These calculated values have been blurred a little, so none is exact

When Cl migration by the vacancy mechanism in MoS2 (P63/mmc) (bulk 2H, on S's site, paired with a vacancy of S, charge +1) is calculated with approximate HSE06 (remark: In r2SCAN, at the highest saddle, a mostly empty level lies below the host's valence edge, so the defect may not quite hold this charge there), the migration energy in the (0 0 1) plane is 3.52 eV.